Properties predicted by machine learning for possibly hypothetical materials (not calculations)

ML-r²SCAN+rVV10 predicts that non-crystalline Mg<sub>33</sub>Bi<sub>22</sub>Te<sub>45</sub> (at.%) (remark: a learned potential made the glass) has a formation energy per atom of -0.5 eV per atom.
ML-r²SCAN+U gives Au<sub>4</sub>BiRb<sub>16</sub>O<sub>4</sub> (space group I-4m2) a formation energy from the elements of -0.7 eV per atom.
ML-r2SCAN meta-GGA gives Pd on top of AlGaN<sub>2</sub>(10-10) an interface energy of 1.3 J m-2.
ML-r2SCAN meta-GGA gives Be<sub>2</sub>CeNaCl<sub>8</sub> (space group Cm) an electron effective mass of 48 mₑ.
ML-r2SCAN meta-GGA predicts that As3WC4 (space group Pm-3m) has a bulk resistivity at room temperature of 24 μΩ cm.
ML-r2SCAN meta-GGA gives HBO<sub>2</sub> (metaboric acid) (space group C2) a bulk modulus of 94 GPa.
ML-r2SCAN meta-GGA gives KAgTa2Si4O14 (space group Pc) a formation energy from the elements of -2.8 eV per atom.
ML-r²SCAN+rVV10 with HSE06 band edges predicts that monolayer phosphorene on Re(0001) (remark: this method failed a lab check) has an n-type Schottky barrier height of 0.5 eV.